Predictions of a model fitted to DFT for known or invented materials:

ML-r²SCAN+rVV10 with HSE06 band edges run on Ba2OTe in P4/nmm, thulium dopant on a barium site, in the growth that favours it most (remark: further charges may be stable) finished: formation energy (charge 0, Fermi level at VBM) = 0.5 eV